Q: What does ML-r2SCAN+SOC give for rhombohedral As6PoRb6 (space group R-3, rhombohedral)?
A: The CB spin splitting is 0.0 meV.

Task: estimate the ML-r2SCAN+rVV10 result for monoclinic CsP2PuSe7 (space group P21/c, monoclinic).
Answer: effective hole mass along the crystallographic c axis 16.6 m0